A fitted model's guesses for possibly hypothetical materials (not calculations):

Mg2CdSn3Br12F6 in P312, no. 149 by ML-r²SCAN -> hole mass 3.5 m_e
SrMgZnGe2 in F-43m, no. 216 by ML-r²SCAN -> shear modulus 29.2 GPa
K4BAlBi4 in P2_1/m, no. 11, (110) slab by ML-r²SCAN -> ionization potential 3.30 eV
Fe9As3W4N6 in Immm, no. 71, neutral As vacancy (VAs), As-rich by ML-r²SCAN -> defect formation energy 1.57 eV
NaNbSeS in P6_3mc, no. 186, (11-20) slab by ML-r2SCAN+rVV10 -> surface energy 1.24 J/m²
Ni3ZnB in Pmma, no. 51, (001) slab by ML-r²SCAN -> surface energy 1.92 J/m²
CaHgF4 in P4/mmm, no. 123, (001) slab, from the bulk band edges by ML-HSE -> ionization potential 9.01 eV
YbScCo4P4 in P4/mmm, no. 123 by ML-r²SCAN -> plasma frequency 3.48 eV
silver metaniobate in C2/c, no. 15, (15-1) slab by ML-r²SCAN -> ionization potential 6.63 eV
molybdenum monoboride in I4_1/amd, no. 141, (100) slab by an ML model of the study of adsorption in HSE06 (starting from r2SCAN's structures) -> adsorption energy of CO by HSE06 -1.82 eV
Zr3Tl6CuBiTe15P2 in P-1, at 300 K by ML-r2SCAN+rVV10 -> isotopically pure lattice thermal conductivity 0.309 W/(m K)
Cu2Mg3Cl8 in C2/m, no. 12 by ML-r²SCAN -> electronic permittivity by r2SCAN 3.11
Ca3BiN (110)/Zn3P2 (100) heterojunction, lattice match 2 by ML-r2SCAN+rVV10 with HSE06 band edges -> valence offset (film less substrate) 0.50 eV
Ba6SbP3 in P2_1/m, no. 11 by ML-r2SCAN and r2SCAN+rVV10 -> electronic permittivity 7.68
Zr2FeNiAs2 in R3m, no. 160 by ML-r²SCAN -> static permittivity 29.3
P4/mmm FePt(101) on P63/mmc V2GaC(0001) by ML-r2SCAN+rVV10 (remark: this method failed a lab check) -> work of separation 5.12 J/m²
W (110)/pseudobrookite-structured Ta3N5 (011) interface by ML-r2SCAN+rVV10 with HSE06 band edges -> electron barrier 0.26 eV
Na3La2CeTe6 in C2/m, no. 12, neutral Te vacancy (VTe), Te-rich by ML-r2SCAN+rVV10 -> defect formation energy 4.32 eV
BiGdO3 in R3c, no. 161, interstitial O (O_i) by an ML model of the study of a defect (r2SCAN, against HSE06's band edges) (remark: further charges may be stable) -> defect's formation energy in mid-gap, under the growth that favours it 0.35 eV
CdInTiF6 in P1, no. 1 by ML-HSE -> electronic permittivity 2.80
La3TaO7 in I41/a, at 300 K by ML-r²SCAN -> isotopically pure lattice thermal conductivity 3.01 W/(m K)
Ru (0001)/TiO2 (101) (rutile type) interface by ML-r2SCAN+rVV10 with HSE06 band edges -> electron barrier 0.75 eV
Fe2F3 in Cmc21 by ML-r²SCAN -> energy of formation -2.04 eV per atom
InAs/In0.6875Al0.25Ga0.0625As0.9375P0.0625 interface, (110) orientation, at the in-plane lattice constant of GaSb by ML-HSE06+SOC (remark: this method failed a lab check) -> electron barrier from the first layer into the second 0.20 eV
PtC4O2F2H10Cl2 in P-1, no. 2 by ML-r2SCAN+rVV10 -> energy of formation -0.64 eV per atom
LiCu3Te3 in R3m, no. 160, neutral Cu vacancy (VCu), Cu-rich by ML-r²SCAN -> defect formation energy 0.44 eV
Na14Ga7Hg8O28F23 in Imma, no. 74 by ML-r²SCAN -> bulk modulus 67 GPa
MgZnGe2O6 in C2/c, no. 15, neutral Mg vacancy (VMg), Mg-rich by ML-r²SCAN -> defect formation energy 9.77 eV
LaZrCdNi10Ag3 in Pmmm, no. 47 by ML-r²SCAN -> energy of formation -0.11 eV per atom
Sr2Mn12P7 in P-6, P migration by the vacancy mechanism, path: the easiest by ML-r2SCAN on a learned potential's paths -> migration barrier 1.10 eV
face-centered cubic palladium, Ru at infinite dilution by ML-r²SCAN -> heat of solution from its element 0.49 eV
Pt6MgSi2 in I4_1/amd, no. 141, (100) slab by ML-r²SCAN -> work function 4.96 eV